ML estimates for materials that may not exist.

SeZrCo2Si (space group Imm2) | ML-DFT (r2SCAN) | net spin moment 0.001 μB per atom
ZrTi4Ni (space group P4/mmm) | ML-DFT (r2SCAN) | reflectivity at the dip wavelength 46.3 %